silicon(001) covered by LaGa2, with Sr segregation / ML-r2SCAN with HSE06 band edges (remark: this method failed a lab check) / Ec − EF at the interface 0.2 eV
Ta2AlC on BAs(110) / ML-r2SCAN with HSE06 band edges (remark: this method failed a lab check) / Ec − EF at the interface 1.3 eV
diamond(001) covered by YAu / ML-r2SCAN with HSE06 band edges (remark: this method failed a lab check) / Ec − EF at the interface 4.5 eV
HfGe2 on ZnO(000-1) / ML-r2SCAN with HSE06 band edges (remark: this method failed a lab check) / Ec − EF at the interface 0.3 eV
ZrB12 on Si(111) / ML-r2SCAN with HSE06 band edges (remark: this method failed a lab check) / Ec − EF at the interface 0.4 eV
CoGa3 on GaP(001) / ML-r2SCAN with HSE06 band edges (remark: this method failed a lab check) / Ec − EF at the interface 1.2 eV
Rh2Si on O-terminated diamond(110) / ML-r2SCAN with HSE06 band edges (remark: this method failed a lab check) / Ec − EF at the interface 3.6 eV
ScCu2Ga on O-terminated diamond(001) / ML-r2SCAN with HSE06 band edges (remark: this method failed a lab check) / Ec − EF at the interface 3.6 eV
beryllium telluride (001) covered by NbNi3 / ML-r2SCAN with HSE06 band edges (remark: this method failed a lab check) / Ec − EF at the interface 2.1 eV
ScCu on AlGaSb2(110) / ML-r2SCAN with HSE06 band edges (remark: this method failed a lab check) / Ec − EF at the interface 0.2 eV
AlGaN2(10-10) covered by V2Ga5 / ML-r2SCAN with HSE06 band edges (remark: this method failed a lab check) / Ec − EF at the interface 1.7 eV
zinc telluride (001) covered by ZrNi / ML-r2SCAN with HSE06 band edges (remark: this method failed a lab check) / Ec − EF at the interface 1.1 eV
InGaP2(110) covered by Pd2B / ML-r2SCAN with HSE06 band edges (remark: this method failed a lab check) / Ec − EF at the interface 0.9 eV
YPt3 on InGaP2(110) / ML-r2SCAN with HSE06 band edges (remark: this method failed a lab check) / Ec − EF at the interface 0.9 eV
PdSi on 4H-SiC(0001) / ML-r2SCAN with HSE06 band edges (remark: this method failed a lab check) / Ec − EF at the interface 1.7 eV
zinc sulfide (110) covered by niobium monoxide / ML-r2SCAN with HSE06 band edges (remark: this method failed a lab check) / Ec − EF at the interface 1.4 eV